These calculated values have been blurred a little, so none is exact

## 4H-SiC, one As atom in place of a host Si atom as a nearest neighbour of the F_C substitutional defect
approximate HSE06 results
neutral complex dissociation energy: 2.88 eV

## β-Ga2O3, Hf on Ga's site next to Hf on Ga's site
approximate HSE06 results
pair binding energy for a Fermi level at the conduction band's bottom: -0.29 eV